## AuZn on an a-ZrO2 substrate
ML-r²SCAN results
remark: a learned potential made the glass
unrelaxed work of separation: 1.02 J/m²

## glassy SbTeSe (atomic ratio Sb:Te:Se = 30:67:3)
ML-r2SCAN+rVV10 results
remark: a learned potential made the glass
density: 5.87 g/cm³

## Mo3Al on an a-HfO2 substrate
ML-r²SCAN results
remark: a learned potential made the glass
unrelaxed work of separation: 2.34 J/m²

## tavorite-type lithium cobalt fluorosulfate
ML-r2SCAN+U results
remark: without LO-TO splitting
top optical phonon: 1198 cm-1

## ZrIr3/GaAs (110) Schottky contact
ML-r²SCAN results
interface energy: 0.62 J/m²

## junction between In0.625Ga0.375As0.6875P0.3125 and InP0.375As0.625 grown on InP(001)
ML-HSE06+SOC results
remark: this method failed a lab check
hole barrier from the first layer into the second: -0.05 eV

## monoclinic TcNa3N3 (P2_1/c, #14), (11-1) slab, from the bulk band edges
ML-HSE06 results
ionization energy: 3.10 eV

## orthorhombic AuGe (Fddd, #70), (101) slab
ML-r²SCAN results
work function: 4.63 eV

## AlP/In0.4375Al0.5625As0.4375P0.5625 on In0.375Al0.625As(001)
ML-HSE06+SOC results
remark: this method failed a lab check
hole barrier from the first layer into the second: -0.18 eV

## tetragonal V7Ti8Ca7B7N12 (P4/nmm, #129)
ML-r²SCAN results
energy of formation: -1.31 eV/atom

## hexagonal Sn3PtRu2Zn3 (P-62m, #189)
ML-r²SCAN results
energy of formation: -0.17 eV/atom

## P2_13 RuGe (100) covered by P4/nmm BiOCl (001)
ML-r2SCAN+rVV10 with HSE06 band edges results
valence offset (film less substrate): -3.41 eV

## hexagonal CoTiTeAs (P-6m2, #187)
ML-HSE06 results
predicted band gap: 0.00 eV

## monoclinic La3ONSe2 (C2/m, #12)
ML-r²SCAN results
mean electron mass: 1.10 m_e

## orthorhombic V2O5 (vanadium(V) oxide) (Pnma, #62), Co_V defect
ML-DD-RSH-CAM results
remark: further charges may be stable
transition level above valence band (0/-1): 2.54 eV

## trigonal PdAs2O6 (palladium metaarsenate) (P-31m, #162), at 300 K
ML-r²SCAN results
isotopically pure lattice thermal conductivity: 23.4 W/(m K)

## trigonal Co3Fe2Ge (P-3m1, #164)
ML-r²SCAN results
mean linear thermal expansion at 300 K: 8.9 ppm/K

## junction between LaIn0.5Al0.5O3 and SrSn0.75Zr0.25O3 grown on SrTiO3(001)
an ML model of a dielectric-dependent hybrid+SOC results
remark: this method failed a lab check
electron barrier from the first layer into the second: -1.26 eV

## orthorhombic ZnCO3 (zinc carbonate) (Pnma, #62), Zn vacancy (Vac_Zn) diffusion, ion charge: 2, path: the easiest
ML-r2SCAN on a learned potential's paths results
migration barrier: 1.08 eV

## tetragonal SnCF8 (P-42_1m, #113), Vac_Sn defect
ML-DD-RSH-CAM results
remark: further charges may be stable
transition level above valence band (0/-1): 5.37 eV

## I-42d CuGaSe2 (101) covered by R3m GeTe (11-20), lattice match 2
ML-r2SCAN+rVV10 with HSE06 band edges results
valence offset (film less substrate): 0.65 eV

## rhombohedral Mo2Ta3Mg2Si2N10 (R3m, #160), (10-11) slab
ML-r²SCAN results
surface energy: 2.17 J/m2

## trigonal In3As2Te (P-3m1, #164)
ML-r2SCAN+rVV10 results
energy of formation: -0.28 eV/atom

## In0.5Ga0.5Sb/InSb on InSb(001)
ML-HSE06+SOC results
remark: this method failed a lab check
hole barrier from the first layer into the second: 0.13 eV

## junction between Al0.5In0.5P and In0.125Al0.5625Ga0.3125As0.375Sb0.625 grown on InP(001)
ML-HSE06+SOC results
remark: this method failed a lab check
electron barrier from the first layer into the second: 0.44 eV

## Al3W on an a-SiO2 substrate
ML-r²SCAN results
remark: a learned potential made the glass
unrelaxed work of separation: 0.67 J/m²

## monoclinic Sr3WO6 (tristrontium tungstate) (C2/c, #15)
ML-r2SCAN+U+rVV10 results
predicted band gap: 3.54 eV

## glassy Hf–Ta–Zr–Al–O (18.36 at.% Hf, 7.73 at.% Ta, 5.15 at.% Zr, 0.97 at.% Al and 67.79 at.% O)
ML-r2SCAN with HSE06's shift results
remark: a learned potential made the glass; this method failed a lab check
predicted Tauc gap: 4.96 eV

## trigonal CaSb2O6 (calcium metaantimonate) (P-31m, #162), (Ca_Sb + Sb_Ca) defect complex, charge: 0
ML-r²SCAN results
energy to exchange two nearby atoms: 6.52 eV

## NbRh on SiGe(110)
ML-r²SCAN results
interface energy: -0.10 J/m²

## monoclinic Ca2SiIr2Pt6Rh27 (Cm, #8)
ML-r²SCAN results
phonon-limited resistivity at 300 K: 40.8 μΩ cm

## hexagonal GaYN2 (P6_3/mmc, #194)
ML-HSE06 results
predicted band gap: 2.36 eV